Machine-learning estimates, not calculations

At the ML-r²SCAN+rVV10 level, P63/mmc V2AlC(0001) on I4/mcm Ta5Ge3(110) shows a W_sep of 5.25 J m⁻². At the ML-r²SCAN+rVV10 level, YB2(10-10) (P6/mmm) grown on V3Ge(111) (Pm-3n) shows a W_sep of 5.97 J m⁻². According to ML-r²SCAN+rVV10, Fd-3m ZrW2(100) on P63/mmc Zn(0001) has a W_sep of 3.42 J m⁻². At the ML-r²SCAN+rVV10 level, SrMg2Sb2(10-11) (P-3m1) grown on PbTe(100) (Fm-3m) shows a W_sep of 0.68 J m⁻². According to ML-r²SCAN+rVV10, TbMg(111) (Pm-3m) grown on YMg(110) (Pm-3m) has a W_sep of 1.76 J m⁻². According to ML-r²SCAN+rVV10, Au(001) on SnO2(101) (rutile structure) (remark: this method failed a lab check: a work of adhesion's change between two substrates) has a W_sep of 1.14 J m⁻². According to ML-r²SCAN+rVV10, Rh(100) (Fm-3m) grown on Ca(110) (Fm-3m) has a W_sep of 3.27 J m⁻². According to ML-r²SCAN+rVV10, Pm-3m HoTl(110) on P42/mnm TiO2(110) (remark: this method failed a lab check: work of separation) has a W_sep of 2.17 J m⁻². According to ML-r²SCAN+rVV10, Fd-3m PrPt2(110) on I4/mmm TiAl3(001) has a W_sep of 3.66 J m⁻². According to ML-r²SCAN+rVV10, CuS2(110) (Pa-3) grown on LaLuO3(001) (Pnma) (remark: this method failed a lab check: work of separation) has a W_sep of 1.47 J m⁻². According to ML-r²SCAN+rVV10, HfSe2(0001) (P-3m1) grown on MoSe2(0001) (P6_3/mmc) has a W_sep of 0.28 J m⁻². At the ML-r²SCAN+rVV10 level, Ta3Al2C(110) (P4_132) grown on LaMg(100) (Pm-3m) shows a W_sep of 2.86 J m⁻². At the ML-r²SCAN+rVV10 level, GaAs(110) (F-43m) grown on RuAl2(001) (Fddd) shows a W_sep of 1.65 J m⁻². According to ML-r²SCAN+rVV10, Li(110) (Im-3m) grown on CoPt(001) (P4/mmm) has a W_sep of 3.3 J m⁻². According to ML-r²SCAN+rVV10, Pnma Sb2S3(100) on P-43m Cu3VSe4(110) has a W_sep of 0.54 J m⁻². According to ML-r²SCAN+rVV10, NiSb2(010) (Pnnm) grown on YB2(10-10) (P6/mmm) has a W_sep of 2.32 J m⁻². At the ML-r²SCAN+rVV10 level, P63/mmc SrCuAs(0001) on P-3m1 SnSe2(0001) shows a W_sep of 0.79 J m⁻². According to ML-r²SCAN+rVV10, PrScO3(001) (Pnma) grown on PbTiO3(100) (P4mm) has a W_sep of 1.97 J m⁻². According to ML-r²SCAN+rVV10, Cs(100) (Im-3m) grown on Bi2SiO5(100) (Cmc2_1) (remark: this method failed a lab check: work of separation) has a W_sep of 0.66 J m⁻². According to ML-r²SCAN+rVV10, VTc(110) (Pm-3m) grown on MoO2(101) (P4_2/mnm) has a W_sep of 3.32 J m⁻². According to ML-r²SCAN+rVV10, SrCuAs(10-10) (P6_3/mmc) grown on GaS(0001) (P6_3/mmc) has a W_sep of 0.43 J m⁻². At the ML-r²SCAN+rVV10 level, Sm2O2S(0001) (P-3m1) grown on Ag3PS4(100) (Pmn2_1) shows a W_sep of 0.55 J m⁻². According to ML-r²SCAN+rVV10, Zn(0001) (P6_3/mmc) grown on AlSb(110) (F-43m) (remark: this method failed a lab check: work of separation) has a W_sep of 0.78 J m⁻². At the ML-r²SCAN+rVV10 level, RbSmO2(0001) (R-3m) grown on InSe(0001) (R3m) shows a W_sep of 0.31 J m⁻².